Learned estimates of DFT results (not simulated directly)

formula	symmetry	system	functional	valence band maximum below the vacuum level [eV]
GeNaTe₂	P2₁/c, #14	(110) slab	ML-r2SCAN+rVV10	4.58
AuCu₂TaTe₄	P-42m, #111	(001) slab	ML-r2SCAN+rVV10	4.58
AgRbS₃Zr	Cmcm, #63	(021) slab	ML-r2SCAN+rVV10	4.70
Ba2Ca5Al2C4O18	P21/m	(10-1) surface	ML-DFT (r2SCAN)	4.98